Values estimated by a neural network for known or invented materials (not simulated directly):

Calculations on triclinic Sr24CaZr5O36 (P-1) with ML-r²SCAN0 yield a cell volume per atom of 16.1 Å3/atom.
With ML-r²SCAN shifted to the HSE06 gap, we obtain for trigonal SrTiF6 (P312) a RI at 589 nm (along c) of 1.48.
With ML-r²SCAN shifted to the HSE06 gap, we obtain for monoclinic K2GeO3 (P21/c) an ideal PCE at 0.5 μm absorber thickness (direct transitions only) of 0.0 %.
With ML-DFT (r2SCAN), we obtain for orthorhombic Ca2Pd5Zn3 (Cmc21) a bulk resistivity times mean free path along the axis where the product is largest of 29.2 ×10⁻¹⁶ Ω m².
Calculations on SrGe6N8 (Imm2) with ML-r²SCANh yield a total magnetic moment per atom of 0.000 Bohr magnetons per atom.
With ML-DFT (r2SCAN), we obtain for orthorhombic LaSb5 (Immm) an interband contribution to ε_2 at 3 eV of 13.5.
With ML-DFT (r2SCAN), we obtain for orthorhombic Ti2CoGe (Immm) a crystal binding energy relative to isolated atoms of 4.93 eV/atom.
With ML-DFT (r2SCAN), we obtain for orthorhombic Sr2AgZn3 (Imm2) a lattice vibrational free energy at 298 K of -61 meV/atom.
With ML-DFT (r2SCAN), we obtain for tetragonal Y5AgSe8 (I-4) a vibrational part of the static dielectric constant of 16.2.
Calculations on monoclinic Na3ScAl3F15 (Cm) with ML-DFT (r2SCAN) yield a below-bandgap Fresnel reflectance of 0.0285.
With ML-DFT (r2SCAN), we obtain for hexagonal Al4AgGe2Au3 (P63/mmc) an interband contribution to ε_2 at 3 eV of 16.7.
Calculations on monoclinic La8RuAl2 (C2/m) with ML-DFT (r2SCAN) yield a 450 nm reflectance of 60.3 %.
With ML-r²SCAN+rVV10 shifted to the HSE06 gap, we obtain for C2H10BGe (P212121) a direct optical absorption coefficient α at λ = 589 nm of 0.0 per μm.
Calculations on monoclinic ZnTi4Se8 (C2/m) with ML-DFT (r2SCAN) yield an rms electron group velocity at E_F of 2.50 ×10⁵ m/s.
Calculations on monoclinic CoMoWO7 (C2) with ML-DFT (r2SCAN) yield a lattice vibrational free energy at 298 K of 45 meV/atom.
With ML-DFT (r2SCAN), we obtain for trigonal Ca2RuC2 (P-3m1) an ε_1 at 633 nm of 3.1.